Output of a DFT surrogate.

We ran ML-DFT (r2SCAN) on SrZrV2O8 (space group C2/m) (remark: without LO-TO splitting) and found that its maximum zone-center phonon frequency (no LO-TO splitting) is 968 cm^-1.
When tetragonal Cu2Pd2PbO6 (space group #107) is calculated with ML-r²SCAN+U (remark: without LO-TO splitting), the maximum zone-center phonon frequency (no LO-TO splitting) is 627 cm^-1.
We ran ML-DFT (r2SCAN) on monoclinic Pb5Hf3Ti2O15 (space group #8) (remark: without LO-TO splitting) and found that its maximum zone-center phonon frequency (no LO-TO splitting) is 783 cm^-1.
When BaCa(CO3)2 (space group C2/c) is calculated with ML-DFT (r2SCAN) (remark: without LO-TO splitting), the maximum zone-center phonon frequency (no LO-TO splitting) is 1499 cm^-1.
When FrSi(P2O7)F (space group P21) is calculated with ML-PBE0 (remark: without LO-TO splitting), the maximum zone-center phonon frequency (no LO-TO splitting) is 1282 cm^-1.
When orthorhombic HfNbO4 (space group #65) is calculated with ML-DFT (r2SCAN) (remark: without LO-TO splitting), the maximum zone-center phonon frequency (no LO-TO splitting) is 772 cm^-1.
When tetragonal CdZnSi2Sb4 (space group #82) is calculated with ML-r²SCANh (remark: without LO-TO splitting), the maximum zone-center phonon frequency (no LO-TO splitting) is 346 cm^-1.
When tetragonal BaLa2In2S7 (space group #136) is calculated with ML-DFT (r2SCAN) (remark: without LO-TO splitting), the maximum zone-center phonon frequency (no LO-TO splitting) is 369 cm^-1.
When rhombohedral NbAg3Te2S2 (space group #160) is calculated with ML-r²SCAN+rVV10 (remark: without LO-TO splitting), the maximum zone-center phonon frequency (no LO-TO splitting) is 388 cm^-1.
When orthorhombic KSr(BH4)3 (space group #33) is calculated with ML-DFT (r2SCAN) (remark: without LO-TO splitting), the maximum zone-center phonon frequency (no LO-TO splitting) is 2544 cm^-1.
When Ca3Al3In3Sb4P4 (space group Pnna) is calculated with ML-DFT (r2SCAN) (remark: without LO-TO splitting), the maximum zone-center phonon frequency (no LO-TO splitting) is 407 cm^-1.
We ran ML-DFT (r2SCAN) on orthorhombic K2Li3US5 (space group #25) (remark: without LO-TO splitting) and found that its maximum zone-center phonon frequency (no LO-TO splitting) is 434 cm^-1.
When cubic Y3AlC4 (space group #221) is calculated with ML-DFT (r2SCAN) (remark: without LO-TO splitting), the maximum zone-center phonon frequency (no LO-TO splitting) is 947 cm^-1.
We ran ML-r²SCAN+U on monoclinic SrCoAs2O7 (space group #14) (remark: without LO-TO splitting) and found that its maximum zone-center phonon frequency (no LO-TO splitting) is 923 cm^-1.
When cubic Co4GeS8 (space group #216) is calculated with ML-DFT (r2SCAN) (remark: without LO-TO splitting), the maximum zone-center phonon frequency (no LO-TO splitting) is 413 cm^-1.
When Ca6TiO8 (space group P-3) is calculated with ML-hybrid DFT (HSE06) (remark: without LO-TO splitting), the maximum zone-center phonon frequency (no LO-TO splitting) is 609 cm^-1.
When monoclinic Sr3MoO6 (space group #14) is calculated with ML-DFT (r2SCAN) (remark: without LO-TO splitting), the maximum zone-center phonon frequency (no LO-TO splitting) is 761 cm^-1.
We ran ML-hybrid DFT (HSE06) on tetragonal Zr3MoO8 (space group #121) (remark: without LO-TO splitting) and found that its maximum zone-center phonon frequency (no LO-TO splitting) is 754 cm^-1.
When cubic Rb3Mg4F12 (space group #204) is calculated with ML-DFT (r2SCAN) (remark: without LO-TO splitting), the maximum zone-center phonon frequency (no LO-TO splitting) is 474 cm^-1.
When tetragonal Ce2ZrO6 (space group #87) is calculated with ML-r²SCAN0 (remark: without LO-TO splitting), the maximum zone-center phonon frequency (no LO-TO splitting) is 667 cm^-1.
When SrSi2 (space group P4332) is calculated with ML-DFT (r2SCAN) (remark: without LO-TO splitting), the maximum zone-center phonon frequency (no LO-TO splitting) is 399 cm^-1.
When trigonal CaNi2O6 (space group #162) is calculated with ML-DFT (r2SCAN) (remark: without LO-TO splitting), the maximum zone-center phonon frequency (no LO-TO splitting) is 708 cm^-1.
When orthorhombic Ti2ON2 (space group #73) is calculated with ML-r²SCAN+U (remark: without LO-TO splitting), the maximum zone-center phonon frequency (no LO-TO splitting) is 775 cm^-1.
When aluminate sodalite Sr4Al6O12S is calculated with ML-DFT (r2SCAN) (remark: without LO-TO splitting), the maximum zone-center phonon frequency (no LO-TO splitting) is 929 cm^-1.